Neural-network predictions (not simulated directly):

When Al-Hf-Ga-Ge-O glass (cation ratio Al:Hf:Ga:Ge = 64:18:10:8) is calculated with ML-r2SCAN+rVV10 (remark: a learned potential made the glass), the density is 4.93 g/cm³.
We ran ML-r2SCAN on CsTa3O6 [P63/mcm] and found that its static dielectric constant is 11.3.
We ran ML-r2SCAN with HSE06 band edges on Co replacing In in monoclinic indium gallium nitride (In<sub>3</sub>GaN<sub>4</sub>) [Cm, No. 8] (remark: further charges may be stable) and found that its transition level above valence band (0/-1) is 1.15 eV.
We ran ML-r2SCAN+rVV10 on (Ta<sub>0.56</sub>Nb<sub>0.34</sub>P<sub>0.1</sub>)<sub>2</sub>O<sub>5</sub> glass (remark: a learned potential made the glass) and found that its formation energy is -2.89 eV/atom.
We ran ML-r2SCAN on a (110) slab of cubic AuBeGe<sub>14</sub>Bi [F-43m, No. 216] and found that its surface energy is 0.84 J/m2.
When amorphous Fe68Nb14Si11Ta7 is calculated with ML-r2SCAN (remark: a learned potential made the glass; the modulus is about 15% above a fully relaxed glass's), the Young's modulus is 150 GPa.
We ran ML-r2SCAN on amorphous SiO2/HfO2 with an oxide layer of 50% P and 50% Te (remark: a learned potential made the glass; this method failed a lab check; the HfO2 is largely crystalline) and found that its threshold shift is -0.854 V.
When tetragonal KAlAs<sub>2</sub>Se<sub>2</sub>S<sub>5</sub> [I-42d, No. 122] is calculated with ML-r2SCAN (remark: without LO-TO splitting), the highest zone-center phonon is 455 cm-1.
We ran ML-r2SCAN on crystalline Ag<sub>3</sub>Pt on an a-HfO<sub>2</sub> substrate (remark: a learned potential made the glass; this method failed a lab check) and found that its effective work function is 4.68 eV.
We ran ML-r2SCAN+U on triclinic iron scandium oxide (FeSc<sub>3</sub>O<sub>6</sub>) [P-1, No. 2] and found that its shear modulus is 80 GPa.
When N on S's site in PtTeS4 [C2/m] is calculated with ML-r2SCAN+rVV10 with HSE06 band edges (remark: further charges may be stable), the transition level above valence band (0/-1) is 0.22 eV.
When HgCdS (18.75% Hg)/MgSeTe (6.25% Te) on InP(110) is calculated with ML-HSE06+SOC (remark: this method failed a lab check), the hole barrier from the first layer into the second is 0.08 eV.